ML-r2SCAN meta-GGA gives tetragonal SrNiGeN (I4/mmm, #139) a plasma frequency of 3.2 eV.
ML-r2SCAN+rVV10 with HSE06 band edges gives the MgPd (110) [Pm-3m]/AlN (11-20) [P63mc] interface (remark: this method failed a lab check) an electron barrier of 2.9 eV.
ML-HSE06 hybrid DFT gives interstitial O in BaBe2Ge2O7 (Pmn21) (remark: further charges may be stable) a transition level above valence band (0/-1) of 3.2 eV.
an ML model of a learned potential predicts that Ge10S15Se60Si15 glass has a density of 3.2 g/cm³.
ML-r2SCAN+rVV10 with HSE06 band edges predicts that TiO2 (110) [P42/mnm]/InF3 (11-20) [R-3c] has a valence offset (film less substrate) of 2.9 eV.
ML-r2SCAN meta-GGA gives a neutral Mn vacancy in MnCo2 (Fd-3m) (Mn-rich) a defect formation energy of 2.2 eV.
ML-r2SCAN+rVV10 gives a (101) slab of monoclinic ordered SrSe0.2S0.8 (C2/m, #12) (from the bulk band edges) an ionization potential of 4.8 eV.
ML-r2SCAN+rVV10 with HSE06 band edges predicts that the SrRuO3 (010) [Pnma]/SrMg2N2 (0001) [P-3m1] interface (remark: this method failed a lab check) has an electron barrier of 1.8 eV.
ML-r2SCAN meta-GGA predicts that a (001) slab of orthorhombic MgAgZn (Imma, #74) has a work function of 4.0 eV.
ML-r2SCAN meta-GGA predicts that triclinic BaPtTeO6 (P1, #1) has a shear modulus of 39 GPa.
ML-r2SCAN meta-GGA gives hexagonal ScPdAl2 (P63mc, #186) a plasma energy in r2SCAN of 3.7 eV.
ML-HSE06 with spin–orbit coupling gives the Ge–Hg0.5Zn0.5S0.3125Se0.6875 heterointerface on ZnSe(110) (remark: this method failed a lab check) an electron barrier from the first layer into the second of -0.6 eV.
an ML model of the study of a defect (r2SCAN+rVV10, against HSE06's band edges) predicts that hydrogen at an interstitial site in tetragonal Cu4GeP8 (I41/a, #88) (remark: further charges may be stable) has a defect's formation energy in mid-gap, under the growth that favours it of 1.6 eV.
an ML model of a dielectric-dependent hybrid with spin–orbit coupling gives the β-Al0.5In0.25Ga1.25O3–β-AlxIn1−xGaO3 (x = 0.5) heterointerface on β-Al1.5In0.25Ga0.25O3(−201) (remark: this method failed a lab check) a hole barrier from the first layer into the second of -0.3 eV.
ML-RPBE gives a (001) slab of tetragonal Fe4IrSiN2 (I4/mcm, #140) an adsorption energy of S by RPBE of -1.1 eV.
ML-r2SCAN+rVV10 gives the AlSe bilayer (remark: this method failed a lab check) a work of separation of 0.22 J/m².